Estimated by a model fitted to DFT

crystal	symmetry	case	functional	result
diamond cubic Si	Fd-3m	vacancy of Si next to interstitial C	surrogate HSE	Eb (neutral defects, energy cost of separating the pair) 3.23 eV
HfO2	Pca21	Ni on Hf's site next to interstitial Cr	estimated HSE	Eb (Ni_Hf^{0} + Cr_i^{4+} -> (Ni_Hf–Cr_i)^{4+}, energy cost of separating the pair) 1.05 eV
β-Ga2O3	C2/m, no. 12	Ni_Ga–Zr_Ga center	surrogate HSE	Eb (Ni_Ga^{-} + Zr_Ga^{+} -> (Ni_Ga–Zr_Ga)^{0}, energy cost of separating the pair) 0.45 eV
α-Al2O3	R-3c	Sn on Al's site next to a vacancy of O	ML-estimated HSE	Eb (Sn_Al^{-} + v_O^{-} -> (Sn_Al–v_O)^{2-}, energy cost of separating the pair) 2.45 eV
3C-CSi	-	Re_Si–H_i center	ML-estimated HSE	Eb (EF at the CBM, energy cost of separating the pair) 1.03 eV
anatase (O2Ti)	-	Nb_Ti–P_O center	ML-estimated HSE	Eb (Nb_Ti^{+} + P_O^{7+} -> (Nb_Ti–P_O)^{8+}, energy cost of separating the pair) -0.52 eV
hexagonal La2O3	P-3m1, no. 164	Lu_La–Mg_La center	ML-estimated HSE	Eb (Lu_La^{0} + Mg_La^{+} -> (Lu_La–Mg_La)^{+}, energy cost of separating the pair) 0.32 eV
HfO4Zr	Pc, no. 7	Al_Hf–v_O center, an ordered alloy	estimated HSE	Eb (Fermi level at the host's own trapped hole's level, energy cost of separating the pair) 0.69 eV
GaInO4Zn	P2/m, no. 10	Mn_In–v_In center, an ordered alloy	ML-predicted HSE	Eb (EF at the VBM, energy cost of separating the pair) 0.51 eV
diamond-cubic Ge	Fd-3m	Bi on Ge's site next to a vacancy of Ge	ML-HSE	Eb (Bi_Ge^{+} + v_Ge^{3-} -> (Bi_Ge–v_Ge)^{2-}, energy cost of separating the pair) 1.64 eV
quartz (O2Si)	P3221, no. 154	Zn_Si–K_i center	ML-HSE	Eb (Zn_Si^{0} + K_i^{+} -> (Zn_Si–K_i)^{+}, energy cost of separating the pair) 1.08 eV
monoclinic O2Zr	P21/c, no. 14	B_Zr–Li_i center	ML-estimated HSE	Eb (B_Zr^{-} + Li_i^{+} -> (B_Zr–Li_i)^{0}, energy cost of separating the pair) 1.39 eV
wurtzite BeO	P63mc	Br on O's site next to interstitial vanadium (V, which isn't a vacancy)	estimated HSE	Eb (Br_O^{+} + vanadium_i^{2+} -> (Br_O–vanadium_i)^{3+}, energy cost of separating the pair) -1.23 eV
HfO4Si	I41/amd, no. 141	Mg_Si–v_Si center	ML-HSE	Eb (Mg_Si^{0} + v_Si^{0} -> (Mg_Si–v_Si)^{0}, energy cost of separating the pair) 1.88 eV
rhombohedral perovskite AlLaO3	-	As_La–Ti_La center	estimated HSE	Eb (EF at midgap, energy cost of separating the pair) 0.54 eV
GaN	-	C_Ga–F_i center	ML-HSE	Eb (C_Ga^{+} + F_i^{-} -> (C_Ga–F_i)^{0}, energy cost of separating the pair) 1.48 eV
wurtzite ZnO	P63mc	interstitial Cu next to interstitial Zn	ML-HSE	Eb (Cu_i^{2+} + Zn_i^{2+} -> (Cu_i–Zn_i)^{4+}, energy cost of separating the pair) -1.49 eV
AlN	-	Si_Al–Ni_i center	estimated HSE	Eb (neutral defects, energy cost of separating the pair) 1.05 eV
zinc-blende GaAs	F-43m	Se on As's site next to interstitial C	surrogate HSE	Eb (Se_As^{+} + C_i^{0} -> (Se_As–C_i)^{+}, energy cost of separating the pair) 0.29 eV
h-BN	P63/mmc	Mg on B's site next to Nb on B's site	ML-estimated HSE	Eb (neutral defects, energy cost of separating the pair) 2.71 eV